monolayer SnS on Ni(100) by ML-r²SCAN+rVV10 with HSE06 band edges (remark: this method failed a lab check) => Ec − EF at the interface 0.7 eV
1L PtS2/ZrSiTe by ML-r²SCAN+rVV10 with HSE06 band edges (remark: this method failed a lab check) => Ec − EF at the interface 0.8 eV
1L PtS2/NbC (100) by ML-r²SCAN+rVV10 with HSE06 band edges (remark: this method failed a lab check) => Ec − EF at the interface 0.7 eV
1L SnSe/PtTe by ML-r²SCAN+rVV10 with HSE06 band edges (remark: this method failed a lab check) => Ec − EF at the interface 1.2 eV
1L MoSSe (S side down)/Sn (100) by ML-r²SCAN+rVV10 with HSE06 band edges (remark: this method failed a lab check) => Ec − EF at the interface 0.3 eV
1L PtSe2/Ga (010) by ML-r²SCAN+rVV10 with HSE06 band edges (remark: this method failed a lab check) => Ec − EF at the interface 0.9 eV
1L ZrSe2/Pt3Sn (111) by ML-r²SCAN+rVV10 with HSE06 band edges (remark: this method failed a lab check) => Ec − EF at the interface 0.3 eV
1L BiOBr/Rh (100) by ML-r²SCAN+rVV10 with HSE06 band edges (remark: this method failed a lab check) => Ec − EF at the interface -0.4 eV
1L α-In2Se3 (octahedral In down)/TiS2 by ML-r²SCAN+rVV10 with HSE06 band edges (remark: this method failed a lab check) => Ec − EF at the interface 0.5 eV
1L SnSe/HfTe2 by ML-r²SCAN+rVV10 with HSE06 band edges (remark: this method failed a lab check) => Ec − EF at the interface 1.4 eV
1L ZrS3/Au (100) by ML-r²SCAN+rVV10 with HSE06 band edges (remark: this method failed a lab check) => Ec − EF at the interface 0.2 eV
1L WS2/Sb (01-12) by ML-r²SCAN+rVV10 with HSE06 band edges (remark: this method failed a lab check) => Ec − EF at the interface 0.5 eV
1L WSSe (S side down)/PdBi2 by ML-r²SCAN+rVV10 with HSE06 band edges (remark: this method failed a lab check) => Ec − EF at the interface 0.3 eV
1L BiOI/Td-WTe2 by ML-r²SCAN+rVV10 with HSE06 band edges (remark: this method failed a lab check) => Ec − EF at the interface -0.1 eV
monolayer BiOCl on AuAl2(111) by ML-r²SCAN+rVV10 with HSE06 band edges (remark: this method failed a lab check) => Ec − EF at the interface -0.4 eV
1L Bi2Te3/PtTe2 by ML-r²SCAN+rVV10 with HSE06 band edges (remark: this method failed a lab check) => Ec − EF at the interface -0.6 eV
1L MoTe2/Ag (111) by ML-r²SCAN+rVV10 with HSE06 band edges (remark: this method failed a lab check) => Ec − EF at the interface 0.4 eV
monolayer SnS2 on Al(111) by ML-r²SCAN+rVV10 with HSE06 band edges (remark: this method failed a lab check) => Ec − EF at the interface 0.9 eV
monolayer PdSe2 on ZrSiSe by ML-r²SCAN+rVV10 with HSE06 band edges (remark: this method failed a lab check) => Ec − EF at the interface 1.2 eV
1L GeS/1T-TaS2 by ML-r²SCAN+rVV10 with HSE06 band edges (remark: this method failed a lab check) => Ec − EF at the interface 1.9 eV
monolayer TiS3 on In(101) by ML-r²SCAN+rVV10 with HSE06 band edges (remark: this method failed a lab check) => Ec − EF at the interface 0.2 eV
1L WSe2/Rh (111) by ML-r²SCAN+rVV10 with HSE06 band edges (remark: this method failed a lab check) => Ec − EF at the interface 1.0 eV
monolayer SnS on Fe(110) by ML-r²SCAN+rVV10 with HSE06 band edges (remark: this method failed a lab check) => Ec − EF at the interface 0.9 eV
monolayer InSe on Re(0001) by ML-r²SCAN+rVV10 with HSE06 band edges (remark: this method failed a lab check) => Ec − EF at the interface 0.7 eV